Properties predicted by machine learning for materials that may not exist (not calculations)

When the (0001) surface of GaCoHg6F12 (gallium cobalt mercury fluoride) in #166 (from the bulk band edges) is calculated with ML-HSE, the ionization potential is 7.0 eV. We ran ML-HSE on the (1 0 -1) Ca6Ge2N surface in #14 (from the bulk band edges) and found that its ionization potential is 2.6 eV. When the (110) surface of HgP2 in Pna21 (from the bulk band edges) is calculated with ML-r²SCAN, the ionization potential is 5.0 eV. We ran ML-r²SCAN on the (0 1 0) surface of CeY2RhO6 (cerium yttrium rhodium oxide) in #14 (from the bulk band edges) and found that its ionization potential is 4.1 eV. We ran ML-r²SCAN+rVV10 on the (1 1 1) Cu2Fe3Nd2Na3Se10 surface in #2 (from the bulk band edges) (remark: 4f levels left out) and found that its ionization potential is 5.1 eV. We ran ML-r²SCAN+rVV10 on the (1-11) surface of C18H20Pb2I2N2O4S2 in P-1 (from the bulk band edges) and found that its ionization potential is 5.7 eV. When the (1 1 2) surface of Ba3Cu2O5 (barium copper oxide) in #71 (from the bulk band edges) is calculated with ML-HSE, the ionization potential is 4.7 eV. We ran ML-r²SCAN on the (100) surface of AgNb3O8 in P21/c (from the bulk band edges) and found that its ionization potential is 6.0 eV. We ran ML-r²SCAN on the (1 1 0) surface of CdS2 (cadmium sulfide) in #205 (from the bulk band edges) and found that its ionization potential is 5.2 eV. We ran ML-HSE on the (001) surface of LaCrPt2S7 in Cm (from the bulk band edges) and found that its ionization potential is 5.1 eV. When the (1 1 0) surface of K3La2AuO4 (potassium lanthanum gold oxide) in #9 (from the bulk band edges) is calculated with ML-r²SCAN, the ionization potential is 3.0 eV. When the (0 1 0) FeMgO5As surface in #2 (from the bulk band edges) is calculated with ML-HSE, the ionization potential is 8.2 eV. We ran ML-r²SCAN on the (1 0 0) surface of PtSe (platinum selenide) in #131 (from the bulk band edges) and found that its ionization potential is 5.7 eV. We ran ML-HSE on the (01-18) surface of GdBiTe3 (gadolinium bismuth telluride) in #160 (from the bulk band edges) and found that its ionization potential is 5.2 eV. We ran ML-HSE on the (1 1 0) potassium tetrafluorozincate surface in #33 (from the bulk band edges) and found that its ionization potential is 7.6 eV. We ran ML-r²SCAN on the (0 0 1) surface of Ca3CdO4 (calcium cadmium oxide) in #47 (from the bulk band edges) and found that its ionization potential is 4.4 eV.